Estimates for ideal, clean interfaces

| crystal | functional | remark | result |
|---|---|---|---|
| Im-3m Ta(110) on P42/mnm FeF2(110) | ML-estimated r2SCAN+rVV10 | this method failed a lab check: work of separation | separation work 1.95 J m⁻² |
| nickel (001)/strontium hafnate (001) stack | ML-estimated r2SCAN+rVV10 | this method failed a lab check: a work of adhesion's change between two substrates | ideal work of separation (W_sep) 1.78 J m⁻² |
| L12 trinickel silicide (100) on top of face-centered cubic platinum (111) | ML-estimated r2SCAN+rVV10 | - | separation work 4.95 J m⁻² |
| lead (111)/tantalum hemicarbide (01−12) stack | ML-estimated r2SCAN+rVV10 | this method has passed no lab check, and failed one on pairs that react | ideal work of separation (W_sep) 2.3 J m⁻² |
| orthorhombic KAs (001) on top of cubic silver oxide (100) | ML-estimated r2SCAN+rVV10 | - | separation work 1.45 J m⁻² |
| hexagonal Pt2Si3 (10-10) on top of rhombohedral calcium uranate (01-12) | ML-estimated r2SCAN+rVV10 | this method failed a lab check: work of separation | separation work 2.05 J m⁻² |
| hexagonal close-packed osmium (0001) on top of hexagonal NbAu2 (10-11) | ML-estimated r2SCAN+rVV10 | - | separation work 4.29 J m⁻² |
| tetragonal tantalum tetratelluride (100) on top of tetragonal BaNb4O6 (001) | ML-estimated r2SCAN+rVV10 | - | separation work 0.84 J m⁻² |
| Pm-3n V3Sb(110) on Fd-3m ScNi2(110) | ML-estimated r2SCAN+rVV10 | - | separation work 5.93 J m⁻² |
| body-centered cubic vanadium (100) on top of cubic tin telluride (110) | ML-estimated r2SCAN+rVV10 | this method failed a lab check: work of separation | separation work 2.33 J m⁻² |
| cubic yttrium nitride (100) on top of tetragonal AlGaAs2 (001) [zincblende (100)] | ML-estimated r2SCAN+rVV10 | - | separation work 1.07 J m⁻² |
| tetragonal iron platinum (001) on top of hexagonal yttrium diboride (11-20) | ML-estimated r2SCAN+rVV10 | - | separation work 3.58 J m⁻² |
| orthorhombic cobalt monoboride (001) on top of cubic Sc3InN (100) | ML-estimated r2SCAN+rVV10 | - | separation work 3.87 J m⁻² |
| C2/m Pt3Si(10-1) on Fm-3m ScN(100) | ML-estimated r2SCAN+rVV10 | this method failed a lab check: work of separation | separation work 1.97 J m⁻² |
| gold (001)/Ti-terminated pentatitanium trisilicide (0001) stack | ML-estimated r2SCAN+rVV10 | this method has passed no lab check, and failed one on pairs that react | ideal work of separation (W_sep) 3.66 J m⁻² |
| Fm-3m Co2MnSi(110) on Fm-3m PtIn2(110) | ML-estimated r2SCAN+rVV10 | - | separation work 2.65 J m⁻² |
| orthorhombic yttrium monosilicide (010) on top of orthorhombic Pt3Ge2 (001) | ML-estimated r2SCAN+rVV10 | - | separation work 2.3 J m⁻² |
| α-Co2Si (001) on top of hexagonal nickel antimonide (10-11) | ML-estimated r2SCAN+rVV10 | - | separation work 3.1 J m⁻² |
| gallium (010)/tantalum pentoxide (111) stack | ML-estimated r2SCAN+rVV10 | this method failed a lab check: a work of adhesion's change between two substrates | ideal work of separation (W_sep) 0.87 J m⁻² |
| tetragonal tungsten disilicide (001) on top of monoclinic CuNbO3 (110) | ML-estimated r2SCAN+rVV10 | this method failed a lab check: work of separation | separation work 2.01 J m⁻² |
| B1 lanthanum bismuthide (100) on top of tetragonal Zr9S2 (001) | ML-estimated r2SCAN+rVV10 | - | separation work 1.8 J m⁻² |
| Pbca PdSe2(001) on P-1 Nb2Se9(010) | ML-estimated r2SCAN+rVV10 | - | separation work 0.35 J m⁻² |
| Pu2C3-type yttrium sesquicarbide (100) on top of body-centered cubic tantalum (110) | ML-estimated r2SCAN+rVV10 | - | separation work 3.22 J m⁻² |
| P-6m2 TaN(10-10) on Pm-3m YB6(111) | ML-estimated r2SCAN+rVV10 | - | separation work 1.71 J m⁻² |
| strontium (001)/sodium chloride (110) stack | ML-estimated r2SCAN+rVV10 | this method failed a lab check: a work of adhesion's change between two substrates | ideal work of separation (W_sep) 0.44 J m⁻² |
| tetragonal Ti4O5 (100) on top of body-centered cubic tungsten (100) | ML-estimated r2SCAN+rVV10 | - | separation work 3.9 J m⁻² |
| Fm-3m Fe3Al(111) on F-43m BeS(100) | ML-estimated r2SCAN+rVV10 | this method failed a lab check: work of separation | separation work 1.91 J m⁻² |
| platinum (111)/tantalum(V) nitride (011) stack | ML-estimated r2SCAN+rVV10 | this method failed its lab check | ideal work of separation (W_sep) 1.88 J m⁻² |
| lead (001)/niobium nitride (001) stack | ML-estimated r2SCAN+rVV10 | this method has passed no lab check, and failed one on pairs that react | ideal work of separation (W_sep) 0.95 J m⁻² |
| cubic SrTl (110) on top of tetragonal barium titanate (110) | ML-estimated r2SCAN+rVV10 | this method failed a lab check: work of separation | separation work 1.68 J m⁻² |
| Fddd TiSi2(111) on Pm-3m VTc(111) | ML-estimated r2SCAN+rVV10 | - | separation work 5.03 J m⁻² |
| cubic ZrRu (100) on top of rhombohedral SrZrN2 (10-14) | ML-estimated r2SCAN+rVV10 | this method failed a lab check: work of separation | separation work 2.02 J m⁻² |